These calculated values have been blurred a little, so none is exact

{"compound": "o-HfO2", "space_group": "Pca21", "system": "lanthanum at a hafnium site next to a Ta_Hf substitution", "method": "approximate HSE06", "remark": "some electrons of La_Hf–Ta_Hf(-4) may be the host's own; La_Hf–Ta_Hf(-4) may not be converged; some electrons of La_Hf–Ta_Hf(-5) may be the host's own; La_Hf–Ta_Hf(-5) may not be converged", "ε(-4/-5) above the valence band maximum [eV]": 5.47}
{"compound": "wurtzite GaN", "system": "vacant N site beside O substituting for N", "method": "approximate HSE06", "+2/+1 charge-state transition energy above the VBM [eV]": 2.04}
{"compound": "β-SiC", "system": "B substituting for Si paired with C at a Si site", "method": "approximate HSE06", "+1/0 ionization level above the VBM [eV]": -0.34}
{"compound": "α-quartz SiO2", "space_group": "P3221", "system": "1NN complex of an extra Cu atom between lattice sites with Mg occupying one Si site", "method": "approximate HSE06", "remark": "the host may rearrange around Mg_Si–Cu_i(-3); Mg_Si–Cu_i(-3) may not be converged; Mg_Si–Cu_i can rearrange into a lower defect", "(-1/-3) level measured from the valence band maximum [eV]": 7.66}